Properties predicted by machine learning:

With ML-r2SCAN+rVV10, we obtain for SnAlOx glass (Sn:Al = 83:17) (remark: a learned potential made the glass) a per-atom formation energy of -1.9 eV per atom. With ML-r2SCAN+rVV10, we obtain for amorphous W69Y24Sr7 oxide (remark: a learned potential made the glass) a per-atom formation energy of -2.6 eV per atom. With ML-r2SCAN+rVV10, we obtain for Ge–Si–Te–Se glass (36 at.% Ge, 32 at.% Si, 19 at.% Te and 13 at.% Se) (remark: a learned potential made the glass) a per-atom formation energy of 0.1 eV per atom. With ML-r2SCAN+rVV10, we obtain for InGeZnOx glass (In:Ge:Zn = 57:27:16) (remark: a learned potential made the glass) a per-atom formation energy of -1.8 eV per atom. Calculations on amorphous Si25Ge5Se70 with ML-r2SCAN+rVV10 (remark: a learned potential made the glass) yield a per-atom formation energy of -0.3 eV per atom. With ML-r2SCAN+rVV10, we obtain for PZrOx glass (P:Zr = 73:27) (remark: a learned potential made the glass) a per-atom formation energy of -2.7 eV per atom. With ML-r2SCAN+rVV10, we obtain for LaTaAlHfOx glass (La:Ta:Al:Hf = 49:26:20:5) (remark: a learned potential made the glass) a per-atom formation energy of -3.5 eV per atom. Calculations on Si-Y-O-N glass (cation ratio Si:Y = 78:22, N/(N+O) = 0.71) with ML-r2SCAN+rVV10 (remark: a learned potential made the glass) yield a per-atom formation energy of -1.8 eV per atom. With ML-r2SCAN+rVV10, we obtain for Y–As–P–Te glass (29 at.% Y, 24 at.% As, 4 at.% P and 43 at.% Te) (remark: a learned potential made the glass) a per-atom formation energy of -0.8 eV per atom. Calculations on TaTiBiPbOx glass (Ta:Ti:Bi:Pb = 61:15:13:11) with ML-r2SCAN+rVV10 (remark: a learned potential made the glass) yield a per-atom formation energy of -2.8 eV per atom. With ML-r²SCAN, we obtain for amorphous Fe75B19C6 (remark: a learned potential made the glass) a per-atom formation energy of 0.1 eV per atom. With ML-r2SCAN+rVV10, we obtain for amorphous Hf51Si46Te3 oxide (remark: a learned potential made the glass) a per-atom formation energy of -3.3 eV per atom. With ML-r2SCAN+rVV10, we obtain for Si0.933N0.067:H glass (11 at.% H, ρ = 2.265 g/cm³) (remark: a learned potential made the glass) a per-atom formation energy of 0.2 eV per atom. With ML-r2SCAN+rVV10, we obtain for amorphous Sb26Al7In11Se56 (remark: a learned potential made the glass) a per-atom formation energy of -0.4 eV per atom. With ML-r2SCAN+rVV10, we obtain for B-Si-In-O-N glass (cation ratio B:Si:In = 36:34:30, N/(N+O) = 0.44) (remark: a learned potential made the glass) a per-atom formation energy of -1.7 eV per atom. Calculations on FeN glass (atomic ratio Fe:N = 20:80) with ML-r²SCAN (remark: a learned potential made the glass) yield a per-atom formation energy of 0.0 eV per atom. With ML-r2SCAN+rVV10, we obtain for ZnLaInSnOx glass (Zn:La:In:Sn = 49:25:17:9) (remark: a learned potential made the glass) a per-atom formation energy of -2.2 eV per atom. Calculations on AlBiHfOx glass (Al:Bi:Hf = 48:42:10) with ML-r2SCAN+rVV10 (remark: a learned potential made the glass) yield a per-atom formation energy of -2.5 eV per atom. Calculations on amorphous P6Se88S6 with ML-r2SCAN+rVV10 (remark: a learned potential made the glass) yield a per-atom formation energy of 0.1 eV per atom. With ML-r2SCAN+rVV10, we obtain for amorphous Ti69H11Ga16O4 at 2.479 g/cm³ (remark: a learned potential made the glass) a per-atom formation energy of -0.3 eV per atom. Calculations on non-crystalline Ti–Ta–C (53 at.% Ti, 34 at.% Ta and 13 at.% C, ρ = 2.502 g/cm³) with ML-r2SCAN+rVV10 (remark: a learned potential made the glass) yield a per-atom formation energy of 0.1 eV per atom. Calculations on amorphous Zn61Se21P18 oxide with ML-r2SCAN+rVV10 (remark: a learned potential made the glass) yield a per-atom formation energy of -1.8 eV per atom. With ML-r2SCAN+rVV10, we obtain for germanium silicon oxide glass (Si/(Ge+Si) = 0.25) (remark: a learned potential made the glass) a per-atom formation energy of -2.0 eV per atom. With ML-r2SCAN+rVV10, we obtain for SnGeWOx glass (Sn:Ge:W = 64:22:14) (remark: a learned potential made the glass) a per-atom formation energy of -1.8 eV per atom. With ML-r2SCAN+rVV10, we obtain for InSiSnAlOx glass (In:Si:Sn:Al = 53:22:15:10) (remark: a learned potential made the glass) a per-atom formation energy of -2.2 eV per atom. Calculations on Si-Ge-O-N glass (cation ratio Si:Ge = 67:33, N/(N+O) = 0.23) with ML-r2SCAN+rVV10 (remark: a learned potential made the glass) yield a per-atom formation energy of -2.1 eV per atom. With ML-r²SCAN, we obtain for non-crystalline Co–Ti–Mg (78 at.% Co, 14 at.% Ti and 8 at.% Mg) (remark: a learned potential made the glass) a per-atom formation energy of 0.0 eV per atom. With ML-r2SCAN+rVV10, we obtain for ZnInTeTaOx glass (Zn:In:Te:Ta = 43:26:16:15) (remark: a learned potential made the glass) a per-atom formation energy of -1.9 eV per atom. Calculations on Si-Al-Ca-O-N glass (cation ratio Si:Al:Ca = 51:38:11, N/(N+O) = 0.45) with ML-r2SCAN+rVV10 (remark: a learned potential made the glass) yield a per-atom formation energy of -2.2 eV per atom. With ML-r²SCAN, we obtain for non-crystalline Co–Fe–P (76 at.% Co, 11 at.% Fe and 13 at.% P) (remark: a learned potential made the glass) a per-atom formation energy of 0.0 eV per atom. Calculations on amorphous In49Sn32Hf19 oxide with ML-r2SCAN+rVV10 (remark: a learned potential made the glass) yield a per-atom formation energy of -2.2 eV per atom. Calculations on WZrSrOx glass (W:Zr:Sr = 40:36:24) with ML-r2SCAN+rVV10 (remark: a learned potential made the glass) yield a per-atom formation energy of -3.0 eV per atom.